Surrogate-model predictions for possibly hypothetical materials:

Formula & Functional & Remark & Hole barrier from the first layer into the second [eV] \\
\hline
β-In0.25Ga1.75O3/β-Al0.75Ga1.25O3 on β-Al0.25Ga1.75O3(001) & an ML model of a dielectric-dependent hybrid with spin–orbit coupling & this method failed a lab check & 0.1 \\
La0.5Y0.5Al0.5Sc0.5O3/KTa0.5Nb0.5O3 on Ba0.5Sr0.5Sn0.25Ge0.75O3(001) & an ML model of a dielectric-dependent hybrid with spin–orbit coupling & this method failed a lab check & 0.0 \\
interface of β-Al$_{0.25}$Ga$_{1.75}$O$_3$ with β-Ga$_2$O$_3$ (substrate: β-Al$_{0.25}$In$_{0.25}$Ga$_{1.5}$O$_3$(010)) & an ML model of a dielectric-dependent hybrid with spin–orbit coupling & this method failed a lab check & 0.0 \\
interface of PbZr$_{0.5}$Sn$_{0.5}$O$_3$ with Ba$_{0.5}$Pb$_{0.5}$SnO$_3$ (substrate: Ba$_{0.5}$Ca$_{0.5}$Zr$_{0.75}$Ti$_{0.25}$O$_3$(001)) & an ML model of a dielectric-dependent hybrid with spin–orbit coupling & this method failed a lab check & 0.7 \\
interface of SrHfO$_3$ with KTaO$_3$ (substrate: SrZr$_{0.5}$Ti$_{0.5}$O$_3$(001)) & an ML model of a dielectric-dependent hybrid with spin–orbit coupling & this method failed a lab check & -0.3 \\
interface of Sr$_{0.5}$Pb$_{0.5}$ZrO$_3$ with SrZrO$_3$ (substrate: PbHfO$_3$(001)) & an ML model of a dielectric-dependent hybrid with spin–orbit coupling & this method failed a lab check & 1.3 \\
interface of Sr$_{0.5}$Pb$_{0.5}$Sn$_{0.75}$Ti$_{0.25}$O$_3$ with BaTiO$_3$ (substrate: KTaO$_3$(001)) & an ML model of a dielectric-dependent hybrid with spin–orbit coupling & this method failed a lab check & 0.4 \\
interface of β-AlGaO$_3$ with β-Al$_{1.5}$In$_{0.5}$O$_3$ (substrate: β-Al$_{0.25}$Ga$_{1.75}$O$_3$(010)) & an ML model of a dielectric-dependent hybrid with spin–orbit coupling & this method failed a lab check & 0.2 \\